* Cs$_2$WO$_4$ (cesium tungstate) (space group Pnma, no. 62): ML-r²SCAN strongest infrared line 897 cm-1
* Ca$_4$Mg$_3$Cu (space group P4/mmm, no. 123): ML-r²SCAN mean field temperature 56 K